Estimated by a model fitted to DFT

ZnO (zinc oxide), barium-beryllium pair (Ba_Zn–Be_Zn)
functional: surrogate hybrid DFT (HSE06)
binding energy Eb (Ba_Zn[0] + Be_Zn[0] -> (Ba_Zn-Be_Zn)[0], positive = bound): 0.48 eV

HfO2 in Pca21, C on Hf's site next to F on O's site
functional: ML-predicted hybrid DFT (HSE06)
remark: shallow levels aren't counted
transition level ε(+1/+2) measured from the VBM: 0.85 eV